Estimates, from a fitted model

# ML-estimated bandgap [eV]; ML-estimated highest optical phonon frequency [cm⁻¹]; ML-estimated compression modulus [GPa]
In0.73Ga0.27As (F-43m): 0.55 240 62
Sb0.95Si0.05PPd: 0.50 390 108
Tl2ZnTeSe3: 1.02 220 27.3
ErTi0.85Zr0.15NbO6: 3.62 860 159
Cd2AgInS4: 1.87 330 55
AsPd2I3O2: 1.46 760 23.9
MgRuAs6: 0.77 320 83
Nb1.68Ta0.32Tl4S11 (P-1): 1.70 480 22.3
VS3: 0.92 600 42.7
Bi0.62Sb0.38SeI: 1.37 200 23.0
TmV1.9As0.1BiO8: 2.64 910 117
Cs2Na3BiTe4: 1.21 190 15.9
Al0.9Cr0.1Te: 1.24 400 36.0
Cu6BiO6: 1.52 640 88
Bi13Br3O17 (P63): 2.68 600 42.2
Zn0.92Hg0.08Se: 2.10 230 62